ML-r2SCAN meta-GGA gives a (001)-oriented AgAlRbKSe4 surface (space group P21/c) an ionization energy of 4.30 eV.
ML-r2SCAN meta-GGA predicts that the (100) surface of LiInO2 (space group I41/amd) has an ionization energy of 5.51 eV.
ML-r2SCAN meta-GGA predicts that the (11-2) surface of La2O2(CO3) (space group C2/c) has an ionization energy of 5.66 eV.
ML-r²SCAN+rVV10 predicts that a (20-1)-oriented Sn8ZrSi3Se24 surface (space group C2) has an ionization energy of 5.76 eV.
ML-r2SCAN meta-GGA gives a (110)-oriented TaFeO4 surface (space group Pmc21) an ionization energy of 7.09 eV.
ML-r²SCAN+rVV10 gives a (221)-oriented BeCuRbTe2 surface (space group Cmme) an ionization energy of 4.23 eV.
ML-r2SCAN meta-GGA gives a (01-15)-oriented NbNaO3 surface (space group R-3c) an ionization energy of 6.81 eV.
ML-r2SCAN meta-GGA predicts that a (001)-oriented HfLiKTe3 surface (space group P-1) has an ionization energy of 3.12 eV.
ML-r2SCAN meta-GGA gives a (110)-oriented InAsO4 surface (space group Pnc2) an ionization energy of 7.71 eV.
ML-r2SCAN meta-GGA predicts that a (110)-oriented Co2Ge2O7 surface (space group C2/c) has an ionization energy of 7.22 eV.
ML-r2SCAN meta-GGA gives a (100)-oriented MgNa2GeTe4 surface (space group I-42m) an ionization energy of 5.73 eV.
ML-r²SCAN+rVV10 gives a (110)-oriented SnMgCaAs2 surface (space group Cmc21) an ionization energy of 4.16 eV.